These calculated values have been blurred a little, so none is exact.

For the valence offset (film less substrate) for a RbLaSe2(11-20) [R-3m]/SrO(100) [Fm-3m] stack, the approximate r2SCAN+rVV10 with HSE06 band edges value is about 1.00 eV.
Within the approximate r2SCAN+rVV10 with HSE06 band edges approximation, the valence offset (film less substrate) for I-42d SiO2(100) on C2/c LiTa3O8(110) takes the value about -0.4 eV.
Modelling a SrMoO4(112) [I41/a]/RbLuO2(10-14) [R-3m] stack with approximate r2SCAN+rVV10 with HSE06 band edges, one finds that the valence offset (film less substrate) is -1.59 eV.
Approximate r2SCAN+rVV10 with HSE06 band edges predicts the valence offset (film less substrate) for an As2SO6(001) [P21212]/Ba2ZrO4(001) [I4/mmm] stack to be about -1.1 eV.
In the case of F-43m AgI(110) on Fm-3m CaF2(110), the valence offset (film less substrate) from approximate r2SCAN+rVV10 with HSE06 band edges is 4.0 eV.
Evaluating the valence offset (film less substrate) for a Si2CN4(100) [Aea2]/Sr3SiO(010) [Pnma] stack with approximate r2SCAN+rVV10 with HSE06 band edges gives about -3.86 eV.
Note on a LaAlO3(110) [Pm-3m]/InGaN2(100) [Pmc21] [wurtzite (11-20)] stack: valence offset (film less substrate) with approximate r2SCAN+rVV10 with HSE06 band edges is -1.44 eV.
Here the valence offset (film less substrate) for a HfO2(110) [Fm-3m]/Ca3BiN(110) [Pm-3m] stack is given by approximate r2SCAN+rVV10 with HSE06 band edges as -5.60 eV.
Within the approximate r2SCAN+rVV10 with HSE06 band edges approximation, the valence offset (film less substrate) for a Li3TaO4(001) [C2/c]/MgGeAs2(001) [I-42d] stack takes the value about -4.2 eV.
When a VFeSb(100) [F-43m]/FeAs2(101) [Pnnm] stack is treated with approximate r2SCAN+rVV10 with HSE06 band edges, the valence offset (film less substrate) is -0.7 eV.
As for a LaN(100) [Fm-3m]/TiNiSn(100) [F-43m] stack, the valence offset (film less substrate) with approximate r2SCAN+rVV10 with HSE06 band edges comes out at about -0.16 eV.
Our approximate r2SCAN+rVV10 with HSE06 band edges estimate of the valence offset (film less substrate) for a BaZrO3(100) [Pm-3m]/BaMg2P2(10-11) [P-3m1] stack is -2.70 eV.
Evaluating the valence offset (film less substrate) for a RbSmSe2(10-14) [R-3m]/InGaAs2(100) [P-4m2] [zincblende (110)] stack (remark: 4f levels left out) with approximate r2SCAN+rVV10 with HSE06 band edges gives -0.68 eV.
The approximate r2SCAN+rVV10 with HSE06 band edges data give the valence offset (film less substrate) for an InSb(100) [F-43m]/BaSnO3(100) [Pm-3m] stack as about 2.91 eV.
In this work, the valence offset (film less substrate) for Cmc21 K2Se3(010) on P-43m Cu3TaS4(100) at the approximate r2SCAN+rVV10 with HSE06 band edges level is 1.08 eV.
Evaluating the valence offset (film less substrate) for a Sn2S3(101) [Pnma]/Ga2AsP(100) [P-4m2] [zincblende (110)] stack with approximate r2SCAN+rVV10 with HSE06 band edges gives about 0.1 eV.
Next is a GaN(110) [F-43m]/PbSe(110) [Fm-3m] stack, where approximate r2SCAN+rVV10 with HSE06 band edges puts the valence offset (film less substrate) at -1.01 eV.
For a ZrSe2(0001) [P-3m1]/Mg4Ta2O9(0001) [P-3c1] stack, the approximate r2SCAN+rVV10 with HSE06 band edges valence offset (film less substrate) is about 0.68 eV.
